Estimates, from a fitted model

Columns: ML-estimated out-of-plane lattice constant [Å]; ML-estimated volume modulus [GPa]
Ti0.9Nb0.1B2 (P6/mmm, No. 191) 4.000 250
Ce2PdGa8 (P4/mmm) 11.86 80
Nd2Mg3Cu9P7 (P-6, No. 174) 3.966 100
CrZrMo (P63/mmc) 8.28 180
NaMnN2 (R-3m, No. 166) 14.16 100
CaSrFeTmO5 (P4mm) 9.88 120
Er5Sn3Br (P6_3/mcm, No. 193) 6.76 67
Al4H20MgN4Rb2 (I4_1/a, No. 88) 11.50 18
Li3YbP2O8 (P-3m1) 6.96 90
Cr0.66V0.34O2 (P4_2/mnm, No. 136) 6.07 200
LiGe4Ru (I4/mcm, No. 140) 8.62 90
ScMnReO6 (P312, No. 149) 6.69 130
BaTmInCuO5 (P4mm, No. 99) 9.07 120
CeAsPd5 (R-3, No. 148) 9.61 130
Pr2Si2Ir5 (R-3m, No. 166) 10.16 170
In4PbTe3 (I4/mcm, No. 140) 10.98 36